Surrogate-model predictions

The +1 state of Co_i in 3C-SiC was studied in ML-estimated HSE06, where its diffusion barrier equals 2.82 eV.

As substituting for B paired with Ag on the B sublattice at nearest-neighbour distance in zinc-blende BAs was studied in surrogate HSE06 (remark: shallow levels aren't counted), where its +1/0 level below the conduction band minimum equals 1.27 eV.

Within estimated r2SCAN, Si migration by the interstitial mechanism in LaAlO3 [R-3c] (rhombohedral, charge 0) is found to have a hopping barrier for long-range diffusion of 1.35 eV.

A nearest-neighbor pair of a vacancy on the indium site and arsenic on the indium site in zinc-blende InP was studied in surrogate HSE06 (remark: shallow levels aren't counted), where its ε(0/-1) measured down from the conduction band edge equals 0.8 eV.

One K atom in place of a host In atom directly beside the Zn vacancy in InGaZnO4 [P2/m] (an ordered alloy) was studied in ML-predicted HSE06 (remark: shallow levels aren't counted), where its (-1/-3) level measured from the valence band maximum equals 2.06 eV.

The La_Si-Y_Hf pair in hafnon, HfSiO4 was studied in ML-predicted HSE06 (remark: shallow levels aren't counted), where its ε(+1/0) above the valence band maximum equals 0.58 eV.

Within surrogate HSE06, the K_Zn substitutional defect with an interstitial F atom as its nearest neighbour in wurtzite ZnO (remark: shallow levels aren't counted) is found to have a ε(0/-1) referenced to the valence band edge of 0.69 eV.

Within ML-predicted HSE06, the first-neighbour pair formed by Ag substituting for Cd and the Si-on-Te substitution in zinc-blende CdTe (remark: shallow levels aren't counted) is found to have a +1/-1 ionization level above the VBM of 0.34 eV.

Within ML-HSE06, substitutional P on the Ge site directly beside the Mo_Ge substitutional defect in α-quartz GeO2 is found to have a binding energy at E_F = the host's own trapped hole's level of -1.07 eV.

Within estimated HSE06, the Ti_Ga substitutional defect immediately neighbouring C at an interstitial site in β-Ga2O3 is found to have a pair binding energy at total charge +2 of -0.49 eV.

Within estimated HSE06, Fe on Si's site next to interstitial Cu in α-quartz SiO2 (remark: shallow levels aren't counted) is found to have a +1/0 ionization level above the VBM of 2.66 eV.

The P_O-Zr_Cu pair in Cu2O [Pn-3m] was studied in ML-HSE06, where its binding energy (positive if they attract) (Fermi level at the conduction band's bottom) equals 0.42 eV.